Task: estimate the ML-r2SCAN+U result for Co₄Te₃Se₃O₁₆ (P1̄).
Answer: maximum local magnetic moment 2.6 μB

Task: estimate the ML-r²SCAN result for ScBa₂Au₃ (P3̄m1).
Answer: imaginary part of the interband dielectric function at 0.5 eV 62